Neural-network predictions (not first-principles results)

ML-r²SCAN+rVV10 run on P63/mmc Tm(10-10) on Pm-3m SrTiO3(100) (remark: this method failed a lab check) finished: work of separation = 3.06 J/m^2
ML-r²SCAN+U run on PdMoP2O7 in P-1 finished: bulk modulus = 78 GPa
ML-GGA-PBEsol run on Mo7Y in P4/mmm, (2 1 1) surface finished: vacuum work function = 3.77 eV
ML-r²SCAN+U run on ZrCrCa2O6 in P2221 (remark: without LO-TO splitting) finished: maximum zone-center phonon frequency (no LO-TO splitting) = 800 cm^-1